Hf3Sc on amorphous ZrO2 by ML-r2SCAN meta-GGA (remark: a learned potential made the glass; this method failed a lab check) → effective metal work function 3.65 eV
Zr$_{2}$Ni/In$_{2}$AsP(110) contact by ML-r2SCAN meta-GGA → interfacial energy γ -0.87 J m⁻²
TaMnGe (space group P-62m, No. 189) by ML-r2SCAN meta-GGA → plasma frequency 2.10 eV
W(110) on a PtCoO$_{2}$(11−20) substrate by ML-r2SCAN+rVV10 (remark: this method failed a lab check) → work of separation (WoS) 3.93 J m⁻²
glassy Si-Al-O-N (cation ratio Si:Al = 80:20, N/(N+O) = 0.37) by ML-r2SCAN meta-GGA (remark: a learned potential made the glass) → predicted E$_{g}$ (with band tails) 3.76 eV
(101)-oriented KNaNdNbO$_{5}$ surface (space group P4/nmm, No. 129), from the bulk band edges by ML-HSE06 hybrid DFT (remark: 4f levels left out) → valence band maximum below the vacuum level 5.12 eV
Pnma MoGe$_{2}$(001)/Fd-3m Si(110) by ML-r2SCAN+rVV10 with HSE06 band edges (remark: this method failed a lab check) → Schottky barrier to the conduction band 0.56 eV
MnMo$_{2}$Sb$_{2}$O$_{10}$ (space group C2/c, No. 15) by ML-r2SCAN+U → predicted band gap 1.97 eV
amorphous La92Hf8 oxynitride with 60% N by ML-r2SCAN meta-GGA (remark: a learned potential made the glass) → static k value 28.3
ZrMn$_{2}$Cr$_{3}$Ga$_{2}$B$_{8}$ (space group Cmcm, No. 63) by ML-r2SCAN meta-GGA → bulk modulus B 191 GPa
BaLu2O4 (space group C2/m), (100) surface by ML-r2SCAN+U → valence band maximum below the vacuum level 3.22 eV
V$_{2}$AlC/SiGe(110) contact by ML-r2SCAN with HSE06 band edges (remark: this method failed a lab check) → Schottky barrier to the conduction band 0.55 eV